Machine-learning estimates for possibly hypothetical materials (not calculations).

At the ML-r²SCAN+rVV10 level, monoclinic N16H10 in P21/c shows an elastic constant (C11) of 26 GPa.
According to ML-r2SCAN meta-GGA, orthorhombic SnPt3Ni in Pnma has an elastic constant (C11) of 290 GPa.
According to ML-r2SCAN meta-GGA, triclinic Au3Rh3Ru2 in P1 has an elastic constant (C11) of 335 GPa.
At the ML-r2SCAN meta-GGA level, monoclinic K4UO11C3 in C2/c shows an elastic constant (C11) of 53 GPa.
At the ML-r2SCAN meta-GGA level, orthorhombic Nd2GeS5 in Pbam shows an elastic constant (C11) of 119 GPa.
According to ML-r2SCAN meta-GGA, tetragonal Ir5Rh4 in I4/mmm has an elastic constant (C11) of 617 GPa.
At the ML-r2SCAN meta-GGA level, tetragonal Li4Ir4Sm in P4/mmm shows an elastic constant (C11) of 196 GPa.
At the ML-r2SCAN meta-GGA level, Sc2Ti2O3 in C2/m shows an elastic constant (C11) of 280 GPa.
At the ML-r2SCAN meta-GGA level, trigonal V6Ca4Ba6O25 in P-3 shows an elastic constant (C11) of 120 GPa.
According to ML-r2SCAN meta-GGA, cubic Ga2Ni6C in Fm-3m has an elastic constant (C11) of 280 GPa.
At the ML-r2SCAN meta-GGA level, cubic Bi4SiSe8 in F-43m shows an elastic constant (C11) of 50 GPa.
At the ML-r2SCAN meta-GGA level, trigonal Al6CuPt2 in P-3m1 shows an elastic constant (C11) of 195 GPa.
According to ML-r2SCAN meta-GGA, rhombohedral Sc8AsP4S3 in R-3m has an elastic constant (C11) of 193 GPa.
At the ML-r²SCAN+rVV10 level, Li2MgSnTe4 in I-42m shows an elastic constant (C11) of 37 GPa.
According to ML-r²SCAN+rVV10, monoclinic Ga2SiS5 in P21/c has an elastic constant (C11) of 53 GPa.
According to ML-r2SCAN meta-GGA, orthorhombic Zn12Rh7 in Pbam has an elastic constant (C11) of 242 GPa.
At the ML-r2SCAN meta-GGA level, Ti2Ga2GeRuPt3 in P-1 shows an elastic constant (C11) of 290 GPa.
According to ML-r2SCAN meta-GGA, tetragonal Bi2TiZr2Sc in I4mm has an elastic constant (C11) of 112 GPa.
At the ML-r2SCAN meta-GGA level, tetragonal Zr2Si5Ir3Pd in P-4m2 shows an elastic constant (C11) of 278 GPa.
At the ML-r²SCAN+U level, tetragonal MnCaSrO4 in I4mm shows an elastic constant (C11) of 292 GPa.
At the ML-r2SCAN meta-GGA level, tetragonal Rh4MnBi2As3 in P-4m2 shows an elastic constant (C11) of 174 GPa.
At the ML-r2SCAN meta-GGA level, Ni2Pt8Zn in C2/m shows an elastic constant (C11) of 345 GPa.
At the ML-r2SCAN meta-GGA level, orthorhombic CuSbAuS3O in Imma shows an elastic constant (C11) of 95 GPa.
According to ML-r²SCAN+rVV10, AuZn2Te3 in Cc has an elastic constant (C11) of 75 GPa.